Surrogate-model predictions

| formula | symmetry | case | functional | result |
|---|---|---|---|---|
| HfZrO4 | Pc | Be on Hf's site next to W on Hf's site, an ordered alloy | ML-HSE06 | binding energy (positive if they attract) (Be_Hf(0) + W_Hf(+2) → Be_Hf–W_Hf(+2)) 0.58 eV |
| monoclinic HfO2 | P21/c | nearest-neighbour pair of the Ca-on-Hf substitution and one Ca atom in place of a host Hf atom | ML-estimated HSE06 | binding energy (positive if they attract) (Fermi level at the conduction band's bottom) -0.78 eV |
| α-CaF2 | - | O on F's site next to Te on F's site | surrogate HSE06 | binding energy (positive if they attract) (Fermi level at the conduction band's bottom) 0.13 eV |
| β-silicon nitride | - | Si-site B complexed with a vanadium interstitial | ML-predicted HSE06 hybrid DFT | pairing energy (> 0 is attractive) for neutral pair from neutral constituents 4.38 eV |
| wurtzite AlN | - | nearest-neighbor pair of an extra, interstitial N atom and Li replacing an Al atom | ML-estimated HSE06 | fixed-charge binding energy (q = -3) -0.77 eV |
| h-BN | - | F_N-S_N complex | ML-predicted HSE06 | fixed-charge binding energy (q = +3) -1.71 eV |
| 4H-SiC | P63mc | complex of a F_C substitution and interstitial Cl | ML-HSE06 | binding energy in the neutral charge state 4.06 eV |
| monoclinic ZrO2 | - | nearest-neighbour configuration of Sr on the Zr sublattice and a single Lu atom replacing Zr | ML-estimated HSE06 | energy lowering upon pairing, Lu_Zr(-1) + Sr_Zr(-2) → Lu_Zr–Sr_Zr(-3) -0.3 eV |